# Machine-learning estimates for known or invented materials (not simulated directly)

[ML-r2SCAN meta-GGA] amorphous B8Ga13N57Nb22 (remark: a learned potential made the glass): formation energy = -0.9 eV per atom
[ML-HSE06 hybrid DFT] Ca6Bi2AsP [P2_1/c], Co incorporated on the Ca sublattice (Co_Ca) (remark: further charges may be stable): (1-/0) charge transition level above the VBM = 1.1 eV